Estimated by a model fitted to DFT

Task: estimate the estimated DFT-r2SCAN result for migration of the Se(N)–V(N) pair in hexagonal BN (q=+2).
Answer: migration barrier 5.36 eV

Q: What does ML-DFT-HSE06 give for In(Hf)-C(Hf) in monoclinic HfO₂?
A: The binding energy (positive if they attract) (Fermi level at mid-gap) is 0.39 eV.